These calculated values have been blurred a little, so none is exact.

When the Cu impurity in Pd at T = 750 K is treated with approximate r²SCAN, the grain boundary segregation free energy is -0.06 eV.
For the Ag impurity in Ni at T = 700 K, the approximate r²SCAN grain boundary segregation free energy is -0.68 eV.
In approximate r²SCAN, the grain boundary segregation free energy associated with Fe in Cu at 450 K is about 0.1 eV.
Estimated grain boundary segregation free energy for the B impurity in W at T = 600 K (approximate r²SCAN): -4.09 eV.
The approximate r²SCAN number for the grain boundary segregation free energy of the N impurity in Ag at T = 400 K is -0.01 eV.
For the Sb impurity in Au at T = 600 K, the approximate r²SCAN grain boundary segregation free energy is -0.21 eV.
With exchange and correlation described by approximate r²SCAN, the grain boundary segregation free energy for the Li impurity in Pd at T = 800 K is -0.1 eV.
Approximate r²SCAN | the Zr impurity in W at T = 650 K | grain boundary segregation free energy | about -0.8 eV
For the Ru impurity in Pt at T = 750 K, the grain boundary segregation free energy at the approximate r²SCAN level of theory is 0.2 eV.
For the Os impurity in Rh at T = 550 K, the grain boundary segregation free energy at the approximate r²SCAN level of theory is about -0.39 eV.
